Learned estimates of DFT results for known or invented materials.

ML-r2SCAN+U run on SnFe2Ba3O8 in Ama2 finished: distance to the next valence band of its spin = 0.01 eV